Estimated by a model fitted to DFT

Y(0001) on Ti2N(101) (anti-rutile structure) by estimated r²SCAN+rVV10 (remark: this method has passed no lab check, and failed one on pairs that react) -> work of separation 2.6 J/m²
Pt2Ge(10-10) on a Ba3SiO5(110) substrate by estimated r²SCAN+rVV10 (remark: this method failed a lab check: work of separation) -> work of separation 1.4 J/m²
R-3m Bi(01-12) on I4/mcm Zr2Ni(211) by estimated r²SCAN+rVV10 -> work of separation 2.5 J/m²
Ca(001) on VB(111) (CrB structure) by estimated r²SCAN+rVV10 (remark: this method has passed no lab check, and failed one on pairs that react) -> work of separation 2.2 J/m²
BaAgP(0001) on a rhombohedral InSe(0001) substrate by estimated r²SCAN+rVV10 -> work of separation 0.5 J/m²
Cmcm Nb2B3(111) on Im-3m Li(110) by estimated r²SCAN+rVV10 -> work of separation 2.3 J/m²
Ta6S(001) on a ZrGe(010) substrate by estimated r²SCAN+rVV10 -> work of separation 4.1 J/m²
Fm-3m ZrB12(110) on Imm2 Cu2GeTe3(010) by estimated r²SCAN+rVV10 -> work of separation 1.5 J/m²
TiSe(10-10) on a MgF2(100) substrate by estimated r²SCAN+rVV10 (remark: this method failed a lab check: work of separation) -> work of separation 0.2 J/m²
Tc(10-10) on a ZnSnP2(100) substrate by estimated r²SCAN+rVV10 (remark: this method failed a lab check: work of separation) -> work of separation 2.7 J/m²
W5Si3(101) on a hexagonal MoS2(0001) substrate by estimated r²SCAN+rVV10 (remark: this method failed a lab check: work of separation) -> work of separation 1.1 J/m²
Fm-3m TiN(100) on Pnma SrZrO3(010) by estimated r²SCAN+rVV10 (remark: this method failed a lab check: work of separation) -> work of separation 2.2 J/m²